Machine-learning estimates, not calculations

ML-predicted HSE06 hybrid DFT predicts that a silicon–lithium defect pair (SiHf–LiHf) in monoclinic HfO2 (#14) (remark: shallow levels aren't counted) has a (+/0) CTL above the VBM of 0.75 eV.